PtCoO<sub>2</sub>/AlGaAs<sub>2</sub> (001) Schottky junction by ML-r²SCAN with HSE06 band edges (remark: this method failed a lab check) -> E<sub>c</sub> − E<sub>F</sub> at the interface 1.10 eV
C<sub>10</sub>H<sub>10</sub>OS in P-1, triclinic, temp. 300 K by ML-r²SCAN+rVV10 -> lattice thermal conductivity without isotope scattering 1.70 W/m-K
Zn<sub>0.3125</sub>Mg<sub>0.6875</sub>S<sub>0.625</sub>Se<sub>0.375</sub>/AlPSb (43.75% Sb) heterojunction (substrate: Si<sub>0.95</sub>Ge<sub>0.05</sub>(001)) by ML-HSE06+SOC (remark: this method failed a lab check) -> valence band offset (Zn<sub>0.3125</sub>Mg<sub>0.6875</sub>S<sub>0.625</sub>Se<sub>0.375</sub> relative to AlP<sub>0.5625</sub>Sb<sub>0.4375</sub>) -2.00 eV
InGaAs (68.75% In)/MgSSe (50% Se) heterojunction (substrate: Ge(110)) by ML-HSE06+SOC (remark: this method failed a lab check) -> conduction band offset (MgS<sub>0.5</sub>Se<sub>0.5</sub> relative to In<sub>0.6875</sub>Ga<sub>0.3125</sub>As) 0.95 eV